Estimated by a model fitted to DFT

## Rh(001)–TaB(111) interface
estimated r2SCAN+rVV10 results
remark: this method has passed no lab check, and failed one on pairs that react
interfacial cleavage energy: 5.81 J/m²

## Fm-3m Cu(100) on I4/mmm Y2BiO2(001)
estimated r2SCAN+rVV10 results
work of separation (WoS): 2.62 J/m²